Q: What does ML-r²SCAN+rVV10 give for Bi₂Te₃ monolayer supported on TaS₂?
A: The unrelaxed work of separation is 0.29 J/m².

Task: estimate the ML-r²SCAN+rVV10 result for BiOBr monolayer supported on Sb (011̄2).
Answer: unrelaxed work of separation 0.27 J/m²

Q: What does ML-r²SCAN+rVV10 give for SnSe monolayer supported on Pd (100)?
A: The unrelaxed work of separation is 2.52 J/m².

Task: estimate the ML-r²SCAN+rVV10 result for monolayer PdSe2 on Zr(0001).
Answer: unrelaxed work of separation 5.59 J/m²

Task: estimate the ML-r²SCAN+rVV10 result for TiS₃ monolayer supported on Co (0001).
Answer: unrelaxed work of separation 2.47 J/m²

Task: estimate the ML-r²SCAN+rVV10 result for ZrSe₃ monolayer supported on MoSi₂ (110).
Answer: unrelaxed work of separation 1.48 J/m²

Task: estimate the ML-r²SCAN+rVV10 result for α-In₂Se₃ monolayer (tetrahedral In down) supported on Os (101̄0).
Answer: unrelaxed work of separation 4.05 J/m²

Q: What does ML-r²SCAN+rVV10 give for MoSSe monolayer (S side down) supported on graphite?
A: The unrelaxed work of separation is 0.33 J/m².